compound; space group; case; method; remark; result
BiAl2O4F; P3_2; -; ML-r2SCAN + SOC; -; valence-band spin splitting 4.39 meV
CaGa2; Imma; -; ML-DFT (r2SCAN); -; interband imaginary permittivity ε″ at 1.5 eV 23.7
Mg2Cu3Al; R-3m; -; ML-DFT (r2SCAN); -; −ε′/ε″ (633 nm) 0.69
Li2YAlNiF9; P-1; -; ML-DFT (r2SCAN); -; 66 component of the elastic stiffness tensor in Voigt notation 35.8 GPa
KLa2AuO4; P-3m1; -; ML-DFT (r2SCAN); -; phonon cut-off frequency ν_max 671 1/cm
La2RhCd; P21/m; -; ML-DFT (r2SCAN); -; magnetic moment 0.001 μ_B/atom
FeMn2Ag; R-3m; -; ML-DFT (r2SCAN); -; spin polarization at EF -25 %
HfGe; Pnma; -; ML-DFT (r2SCAN); -; Young's modulus of elasticity 191 GPa
Ti4CoPtN6O24; R-3c; -; ML-r2SCAN+U; -; linear pressure coefficient of Eg 2 meV/GPa
MgCl2(0001) grown on Li3P(10-10), lattice match 2; -; -; ML-r2SCAN+rVV10; -; closest atomic contact across the interface 2.68 Å
TmScCTe; P-6m2; -; ML-DFT (r2SCAN); -; ε″(633 nm) 11.1
Ti2NbZn; P4/mmm; -; ML-DFT (r2SCAN); -; interband imaginary permittivity ε″ at 2 eV 23.5
ordered In0.125Sc0.875N; Cm; -; ML-hybrid DFT (HSE06); -; reflectance R (hν < Eg) 0.215
Rb3SbPa2O9; P-3m1; -; ML-DFT (r2SCAN); -; energy spacing of the two uppermost valence bands 0.002 eV
Ca4TcN5; I4; -; ML-DFT (r2SCAN); -; predicted lowest direct bandgap including spin-orbit interaction 1.27 eV
La5Pt2Sn; I4/mcm; -; ML-DFT (r2SCAN); -; Debye temperature 145 K
CaFeHf(PO4)3; R3; at a temperature of 300 K; ML-r2SCAN+U; -; lattice thermal conductivity κL for 100 nm grains 1.36 W/(m·K)
Fe8Si4Pt3C; R-3; -; ML-DFT (r2SCAN); -; 33 component of the elastic stiffness tensor in Voigt notation 293 GPa
glassy 52.9ZnO-29.4SnO2-9.4In2O3-8.2Al2O3 (mol%); -; -; ML-r2SCAN+rVV10; a learned potential made the glass; cation coordination number (mean) 4.94
Ba3SbN; P6_3/mmc; at a temperature of 300 K; ML-r2SCAN+rVV10; -; coherence contribution to lattice thermal conductivity in percent 9.6
K2CaSbH; P2_1/m; -; ML-r2SCAN+rVV10 shifted to the HSE06 gap; -; long-wavelength limit of the optical refractive index n∞ 2.35
KAuPSe2Si; C2/m; -; ML-r2SCAN + SOC; -; valence-band spin splitting 0.00 meV
NbS3; P21/c; As on S's site; ML-hybrid DFT (HSE06); further charges may be stable; donor ionization energy (+1/0) 0.66 eV
Rb3B6H12Se4Br; P6_3mc; -; ML-hybrid DFT (HSE06); -; refractive index 1.73